Machine-learning estimates, not calculations

At the ML-predicted HSE06 level, the B_Hf-N_O pair in HfO2 (Pca21) (remark: shallow levels aren't counted) shows a transition level above valence band (+4/+3) of 1.41 eV. At the ML-predicted HSE06 level, Al at a site normally held by Si immediately neighbouring the Cl_C substitutional defect in 4H-SiC (P63mc) (remark: shallow levels aren't counted) shows a ε(+2/+1) above the valence band maximum of 2.24 eV.